Values estimated by a neural network for materials that may not exist (not calculations)

1. R-3m KPrTe₂(0001)/I4/mmm Cs₂HgO₂(110) interface: ML-r2SCAN+rVV10 with HSE06 band edges (remark: 4f levels left out) valence band lineup (film measured from the substrate) 2.00 eV
2. Pa-3 MgSe2(100) on Fm-3m NiO(100): ML-r2SCAN+rVV10 with HSE06 band edges valence band lineup (film measured from the substrate) 0.04 eV
3. Pnma Ca2GeO4(100) on F-43m AlSb(110): ML-r2SCAN+rVV10 with HSE06 band edges valence band lineup (film measured from the substrate) -2.92 eV
4. R-3 NiTiO₃(0001)/Cmce P(010) interface: ML-r2SCAN+rVV10 with HSE06 band edges valence band lineup (film measured from the substrate) -1.60 eV
5. R-3c Al₂O₃(01-12)/P6₃/mmc MoSe₂(0001) interface, coincidence cell 2: ML-r2SCAN+rVV10 with HSE06 band edges valence band lineup (film measured from the substrate) -2.72 eV
6. P212121 BaGeO3(001) on P-4m2 AlGaAs2(001) [zincblende (100)]: ML-r2SCAN+rVV10 with HSE06 band edges valence band lineup (film measured from the substrate) -3.67 eV
7. F-43m InP(100)/Pnma SrHfO₃(001) interface: ML-r2SCAN+rVV10 with HSE06 band edges valence band lineup (film measured from the substrate) 2.77 eV
8. Fm-3m ScN(100)/I4₁/amd TaBO₄(110) interface: ML-r2SCAN+rVV10 with HSE06 band edges valence band lineup (film measured from the substrate) 4.26 eV
9. P-1 Ca₂V₂O₇(100)/Pmn2₁ Cu₂CdSiSe₄(010) interface: ML-r2SCAN+rVV10 with HSE06 band edges valence band lineup (film measured from the substrate) -3.04 eV
10. Immm CsO(011)/F-43m ZnSe(110) interface: ML-r2SCAN+rVV10 with HSE06 band edges valence band lineup (film measured from the substrate) 1.93 eV
11. I4₁/a CaWO₄(112)/R-3m NaScO₂(0001) interface: ML-r2SCAN+rVV10 with HSE06 band edges valence band lineup (film measured from the substrate) -3.95 eV
12. F-43m ScNiSb(110)/P2₁/m TiS₃(10-1) interface: ML-r2SCAN+rVV10 with HSE06 band edges valence band lineup (film measured from the substrate) 0.57 eV
13. Immm Na₂PtO₂(001)/Fm-3m ZrO₂(110) interface: ML-r2SCAN+rVV10 with HSE06 band edges valence band lineup (film measured from the substrate) 1.47 eV
14. P-4m2 AlGaAs₂(112) [zincblende (110)]/P6₃mc BeO(11-20) interface: ML-r2SCAN+rVV10 with HSE06 band edges valence band lineup (film measured from the substrate) 4.19 eV
15. P6₃cm GdInO₃(11-20)/P4₃2₁2 ZnP₂(001) interface: ML-r2SCAN+rVV10 with HSE06 band edges (remark: 4f levels left out) valence band lineup (film measured from the substrate) -2.05 eV
16. I4/mcm Ba₃SiO₅(001)/I-42d AgGaTe₂(101) interface: ML-r2SCAN+rVV10 with HSE06 band edges valence band lineup (film measured from the substrate) -0.61 eV